Values estimated by a neural network for real and hypothetical materials:

ML-r2SCAN run on TcN (technetium mononitride) (space group P6_3/mmc, hexagonal) finished: interband part of Im ε(ω) at a photon energy of 2 eV = 20.4
ML-r2SCAN run on CaPa2CO4 (space group Cmc2_1, orthorhombic) finished: density = 8.19 g/cm^3
ML-optB86b-vdW run on LaPt2 (space group R-3m, rhombohedral) finished: cell volume per atom = 20.0 A^3/atom
ML-r2SCAN+U run on Ce5Hf2O12 (space group I4/mmm, tetragonal) finished: B/G = 2.28
ML-r2SCAN+rVV10 run on Cs3TaSe4 (space group P-43m, cubic), at 300 K finished: frequency at which the normalised accumulated lattice thermal conductivity reaches 90% = 67.0 cm^-1
ML-r2SCAN run on MgMn6Ge6 (space group P6/mmm, hexagonal) finished: magnitude of the spin polarization at the Fermi level = 1.0 %
ML-r2SCAN run on Sc8CoAl2 (space group Immm) finished: real dielectric function ε1(633 nm) = 0.0
ML-HSE06 run on GaBO3 (gallium orthoborate) (space group R-3c, rhombohedral), point defect O_i (remark: further charges may be stable) finished: donor ionization energy (+/0) = 4.98 eV
ML-r2SCAN run on Ta6Ga9Sn2GeRh6 (space group P4/mmm, tetragonal) finished: cell volume per atom = 16.4 A^3/atom
ML-r2SCAN run on tetragonal molybdenum nickel boride finished: formation energy E_f calculated with spin–orbit coupling (SOC) = -0.40 eV atom⁻¹
ML-r2SCAN run on Mg4Sc9Mn2RuPb2S24 (space group I4/mmm, tetragonal) finished: DOS(EF) = 0.085 per eV per atom
ML-HSE06 run on Ca3YIn5NiO15 (space group P1, triclinic) finished: Δn = 0.199